Mg₃ZnSe₄ (P-43m, no. 215), calculated at 300 K; ML-r2SCAN+rVV10; lattice thermal conductivity κl in the absence of isotopic disorder 16.1 W m-1 K-1
Rb₉Sr₂Ca₄Ag₉As₁₀ (R-3m, no. 166), calculated at 300 K; ML-r2SCAN+rVV10; lattice thermal conductivity κl in the absence of isotopic disorder 0.81 W m-1 K-1
MgZnO₂ (I4₁/amd, no. 141), calculated at 300 K; ML-DFT (r2SCAN); lattice thermal conductivity κl in the absence of isotopic disorder 14.4 W m-1 K-1
Sc4TeS5 (C2/m), at 300 K; ML-DFT (r2SCAN); lattice thermal conductivity κl in the absence of isotopic disorder 4.3 W m-1 K-1
Sr₃Al₄O₉ (P-1, no. 2), calculated at 300 K; ML-DFT (r2SCAN); lattice thermal conductivity κl in the absence of isotopic disorder 3.3 W m-1 K-1
Ba₃Al(GaO₃)₃ (R-3, no. 148), calculated at 300 K; ML-DFT (r2SCAN); lattice thermal conductivity κl in the absence of isotopic disorder 2.67 W m-1 K-1
FeY₂O₄ (P-1, no. 2), calculated at 300 K; ML-r2SCAN+U; lattice thermal conductivity κl in the absence of isotopic disorder 5.7 W m-1 K-1
CdHgTe4S (R-3m), temperature: 300; ML-r2SCAN+rVV10; direction-averaged phonon thermal conductivity of the isotopically pure crystal at 300 K from the Boltzmann transport equation with r2SCAN 0.65 W m-1 K-1
Cu₂SiS₃ (P4₂/mnm, no. 136), calculated at 300 K; ML-DFT (r2SCAN); lattice thermal conductivity κl in the absence of isotopic disorder 3.9 W m-1 K-1
ZnInAlO4 (Cmcm), temperature: 300; ML-DFT (r2SCAN); direction-averaged phonon thermal conductivity of the isotopically pure crystal at 300 K from the Boltzmann transport equation with r2SCAN 17.7 W m-1 K-1
KTaS2 (P63/mmc), at 300 K; ML-r2SCAN+rVV10; lattice thermal conductivity κl in the absence of isotopic disorder 15.7 W m-1 K-1
Ga4SiSb2Se (I-42m); ML-r2SCAN+rVV10; direction-averaged phonon thermal conductivity of the isotopically pure crystal at 300 K from the Boltzmann transport equation with r2SCAN 10.3 W m-1 K-1
ZnIn₄SnAsP₅ (C2, no. 5), temperature: 300; ML-r2SCAN+rVV10; direction-averaged phonon thermal conductivity of the isotopically pure crystal at 300 K from the Boltzmann transport equation with r2SCAN 29.1 W m-1 K-1
Rb2AsBr5 (I4mm), at 300 K; ML-r2SCAN+rVV10; lattice thermal conductivity κl in the absence of isotopic disorder 0.33 W m-1 K-1
Ni3InGaO6 (R3m), at 300 K; ML-DFT (r2SCAN); lattice thermal conductivity κl in the absence of isotopic disorder 22.5 W m-1 K-1
Rb₃NaTl₂Cd₃Se₆ (C2, no. 5), calculated at 300 K; ML-r2SCAN+rVV10; lattice thermal conductivity κl in the absence of isotopic disorder 0.38 W m-1 K-1
Cs₂Sb₄O₁₁ (C2/m, no. 12); ML-DFT (r2SCAN); direction-averaged phonon thermal conductivity of the isotopically pure crystal at 300 K from the Boltzmann transport equation with r2SCAN 2.29 W m-1 K-1
C₆H₅BrN₂O (P2₁/c, no. 14); ML-DFT (r2SCAN); direction-averaged phonon thermal conductivity of the isotopically pure crystal at 300 K from the Boltzmann transport equation with r2SCAN 1.45 W m-1 K-1
Mg₂FeSbO₆ (R3, no. 146), calculated at 300 K; ML-r2SCAN+U; lattice thermal conductivity κl in the absence of isotopic disorder 12.0 W m-1 K-1
CsSb2O4(PO4) (C2/m), at 300 K; ML-DFT (r2SCAN); lattice thermal conductivity κl in the absence of isotopic disorder 2.46 W m-1 K-1
Ag8Cu7Al16RhS32 (P-42m); ML-r2SCAN+rVV10; direction-averaged phonon thermal conductivity of the isotopically pure crystal at 300 K from the Boltzmann transport equation with r2SCAN 1.45 W m-1 K-1
HfZrO₄ (HZO) (Cmmm, no. 65), temperature: 300; ML-DFT (r2SCAN); direction-averaged phonon thermal conductivity of the isotopically pure crystal at 300 K from the Boltzmann transport equation with r2SCAN 20.8 W m-1 K-1
GaZrSbO6 (P42nm), temperature: 300; ML-DFT (r2SCAN); direction-averaged phonon thermal conductivity of the isotopically pure crystal at 300 K from the Boltzmann transport equation with r2SCAN 10.7 W m-1 K-1
Zn₂TeS (P-4m2, no. 115), calculated at 300 K; ML-r2SCAN+rVV10; lattice thermal conductivity κl in the absence of isotopic disorder 13.3 W m-1 K-1
Cs₂AsGa (P2₁2₁2₁, no. 19), temperature: 300; ML-DFT (r2SCAN); direction-averaged phonon thermal conductivity of the isotopically pure crystal at 300 K from the Boltzmann transport equation with r2SCAN 0.301 W m-1 K-1
BaTiMoO6 (P-31c), at 300 K; ML-r2SCAN+U; lattice thermal conductivity κl in the absence of isotopic disorder 2.02 W m-1 K-1
CuCdBS₃ (Cm, no. 8), temperature: 300; ML-DFT (r2SCAN); direction-averaged phonon thermal conductivity of the isotopically pure crystal at 300 K from the Boltzmann transport equation with r2SCAN 4.0 W m-1 K-1
ZrSnSi2Se6 (Pc), at 300 K; ML-r2SCAN+rVV10; lattice thermal conductivity κl in the absence of isotopic disorder 1.26 W m-1 K-1
CrMoO4 (C2/m), at 300 K; ML-DFT (r2SCAN); lattice thermal conductivity κl in the absence of isotopic disorder 31.4 W m-1 K-1
TiMgI₂ (C2, no. 5), calculated at 300 K; ML-r2SCAN+rVV10; lattice thermal conductivity κl in the absence of isotopic disorder 1.92 W m-1 K-1
KGaSiN3O10 (Pm); ML-DFT (r2SCAN); direction-averaged phonon thermal conductivity of the isotopically pure crystal at 300 K from the Boltzmann transport equation with r2SCAN 1.13 W m-1 K-1
Bi₂CaO₄ (C2/m, no. 12), calculated at 300 K; ML-DFT (r2SCAN); lattice thermal conductivity κl in the absence of isotopic disorder 3.6 W m-1 K-1